Machine-learning estimates, not calculations

Q: What does estimated r2SCAN+rVV10 give for TiAl (101) on top of Mo2C (111) (ζ-Fe2N type) (remark: this method has passed no lab check, and failed one on pairs that react)?
A: The work of separation W_sep is 3.78 J/m².

Q: What does estimated r2SCAN+rVV10 give for P63/mmc Hf2S(10-10) on R-3m RbLuS2(0001) (remark: this method failed a lab check: work of separation)?
A: The work of separation W_sep is 0.24 J/m².

Q: What does estimated r2SCAN+rVV10 give for tetragonal Mo3B2 (100) grown on cubic ScPt (110)?
A: The work of separation W_sep is 3.55 J/m².

Task: estimate the estimated r2SCAN+rVV10 result for face-centered cubic Pt (111) grown on monoclinic CoGe (100).
Answer: work of separation W_sep 3.71 J/m²

Task: estimate the estimated r2SCAN+rVV10 result for Li (110) on top of WO3 (001) (monoclinic tungsten trioxide type) (remark: this method failed a lab check: a work of adhesion's change between two substrates).
Answer: work of separation W_sep 2.7 J/m²

Q: What does estimated r2SCAN+rVV10 give for R-3m KErS2(10-14) on Pna21 BiInO3(110)?
A: The work of separation W_sep is 0.84 J/m².

Q: What does estimated r2SCAN+rVV10 give for cubic Nb3Al2C (100) grown on tetragonal BaS3 (100) (remark: this method failed a lab check: work of separation)?
A: The work of separation W_sep is 2.6 J/m².

Q: What does estimated r2SCAN+rVV10 give for cubic perovskite KMgH3 (100) grown on cubic CaO (100)?
A: The work of separation W_sep is 0.26 J/m².

Task: estimate the estimated r2SCAN+rVV10 result for face-centered cubic Pt (100) grown on tetragonal ZnSnP2 (100) (remark: this method failed a lab check: work of separation).
Answer: work of separation W_sep 3.27 J/m²

Task: estimate the estimated r2SCAN+rVV10 result for Co (0001) on top of Si3N4 (10−10) (β-silicon nitride structure) (remark: this method failed its lab check).
Answer: work of separation W_sep 2.56 J/m²

Task: estimate the estimated r2SCAN+rVV10 result for cubic PtAl (111) grown on antifluorite K2Te (111) (remark: this method failed a lab check: work of separation).
Answer: work of separation W_sep 0.74 J/m²

Q: What does estimated r2SCAN+rVV10 give for monoclinic TaSb2 (001) grown on orthorhombic TiSi (210)?
A: The work of separation W_sep is 2.74 J/m².